Predictions of a model fitted to DFT for materials that may not exist (not calculations)

Compound & Symmetry & Functional & Reflectivity at 450 nm [%] \\
\hline
HfRhAgAu & Pmmm & ML-r2SCAN & 53.0 \\
HfAl$_4$Ga$_4$Ag$_3$ & R3m, No. 160 & ML-r2SCAN & 68.1 \\
Cu2IrGa & I4mm & ML-r2SCAN & 50.0 \\
ScW$_7$ & Im-3m, No. 229 & ML-r2SCAN & 51.7 \\
Sr4Sn3Pd18Ru & Amm2 & ML-r2SCAN & 55.0 \\
Ca$_2$GaSn$_6$ & Fm-3m, No. 225 & ML-r2SCAN & 71.9 \\
ZrTcRhAg & F-43m, No. 216 & ML-r2SCAN & 51.5 \\
Ba$_{10}$Y$_3$In$_8$Sn$_3$Bi$_{16}$ & I-4m2, No. 119 & ML-r2SCAN+rVV10 & 48.8 \\
Al$_{10}$Cd$_2$Sn$_2$Bi$_2$Au$_3$ & I4, No. 79 & ML-r2SCAN+rVV10 & 61.3 \\
Ba$_4$MnFe$_3$Pt$_2$Au$_2$ & P2$_1$/m, No. 11 & ML-r2SCAN & 42.3 \\
AcFe$_4$Al$_8$ & I4/mmm, No. 139 & ML-r2SCAN & 50.5 \\
Mg$_3$ZnAl & C2/m, No. 12 & ML-r2SCAN & 84.7 \\
FeIr$_2$Zn & Fm-3m, No. 225 & ML-r2SCAN & 60.9 \\
La$_3$YGa$_8$Cu$_6$Ir$_2$ & P4/mmm, No. 123 & ML-r2SCAN & 49.3 \\
AcNi$_2$Sn$_2$ & Fddd, No. 70 & ML-r2SCAN & 39.8 \\
PrCo2B2C & I4/mmm & ML-r2SCAN & 52.8 \\
La$_2$Au$_5$ & Ibam, No. 72 & ML-r2SCAN & 41.4 \\
Al$_2$Zn$_4$Si$_3$Pt$_3$ & C2/m, No. 12 & ML-r2SCAN & 51.5 \\
La$_2$Sc$_3$Ga$_5$Cu$_5$ & C2/m, No. 12 & ML-r2SCAN & 48.2 \\
Ca2Mg4GaAgPt8 & R-3m & ML-r2SCAN & 56.3 \\
Mg3Ni2In7 & Cmmm & ML-r2SCAN & 70.8 \\
Li$_3$CuS$_8$ & Im-3, No. 204 & ML-r2SCAN & 18.1 \\
VAl$_2$Zn & P4/mmm, No. 123 & ML-r2SCAN & 48.8 \\
ErCdBe & P-62m, No. 189 & ML-r2SCAN & 49.6 \\
Cu2RuAu3 & R-3m & ML-r2SCAN & 62.0 \\
Ag$_7$Zn$_2$In$_3$ & P2/m, No. 10 & ML-r2SCAN & 76.5 \\
BaAlZnSnPd2 & P-62m & ML-r2SCAN+rVV10 & 46.2 \\
SnSbAs & C2/m, No. 12 & ML-r2SCAN & 62.0 \\
In$_6$Si$_3$PtRh$_{10}$ & C2/m, No. 12 & ML-r2SCAN & 46.9 \\
ScRuSn & P2/m, No. 10 & ML-r2SCAN & 48.8 \\
Ti$_{12}$FePt$_8$Rh$_3$ & Cmcm, No. 63 & ML-r2SCAN & 49.1 \\
Y2Co5Cu5 & Pmmm & ML-r2SCAN & 55.4 \\